Estimated by a model fitted to DFT

Calculations on Co on interstitial sites, q = +2 in Si2N2O (orthorhombic) with ML-r2SCAN yield a hopping barrier for long-range diffusion of 0.47 eV.
Calculations on Br in interstitial configuration in charge state -1 in BAs (F-43m) (zinc-blende) with estimated r2SCAN yield a hopping barrier for long-range diffusion of 1.53 eV.
With ML-estimated r2SCAN, we obtain for Cu atom at an interstitial site in the 0 charge state in ZrO2 (P21/c) (monoclinic) a kinetic barrier to long-range diffusion of 1.9 eV.
With ML-predicted HSE06, we obtain for diffusing Ca interstitials in charge state +2 in LiTaO3 (rhombohedral) a rate-limiting migration barrier of 1.73 eV.
With ML-predicted r2SCAN, we obtain for interstitial S atoms with charge +2 in Sc2O3 (Ia-3) (bixbyite) a hopping barrier for long-range diffusion of 1.58 eV.
With surrogate HSE06, we obtain for the 0 state of W_Cd bound to a nearest-neighbour Cd vacancy in CdTe (zinc-blende) a migration energy of 1.92 eV.
Calculations on interstitial Ar atoms carrying total charge 0 in hafnon, HfSiO4 with ML-HSE06 yield a kinetic barrier to long-range diffusion of 0.22 eV.
With surrogate r2SCAN, we obtain for Cr_i with charge +2 in LaAlO3 (R-3c) (rhombohedral) a migration energy of 1.97 eV.
With estimated HSE06, we obtain for interstitially diffusing Fe carrying total charge +1 in diamond a hopping barrier for long-range diffusion of 0.99 eV.
Calculations on Si-site Ru with an adjacent Si vacancy with charge +2 in Si (Fd-3m) (diamond-cubic) with surrogate r2SCAN yield a migration barrier of 1.98 eV.
With estimated r2SCAN, we obtain for interstitial Ni in charge state +2 in zinc-blende GaP a migration barrier of 0.84 eV.
Calculations on the interstitial Ta atom in the 0 charge state in hexagonal La2O3 with estimated r2SCAN yield a migration barrier of 1.4 eV.